Learned estimates of DFT results for materials that may not exist (not first-principles results):

Calculations on Pb(001) on YF3(111) (β-YF3 structure) with ML-r²SCAN+rVV10 with HSE06 band edges yield an n-SBH of 4.05 eV.
Calculations on PdGa5 on β-Ga2O3(-201) with ML-r²SCAN with HSE06 band edges (remark: this method failed a lab check) yield an n-SBH of 0.44 eV.
With ML-DFT-r2SCAN, we obtain for RaY4MgF16 [C2/m] a conduction-band effective mass of 0.90 m₀.
With ML-r²SCAN with hybrid band edges, we obtain for Ge7Sn with an amorphous Ga2O3 overlayer (remark: a learned potential made the glass; this method failed a lab check) an electron tunneling barrier of 0.68 eV.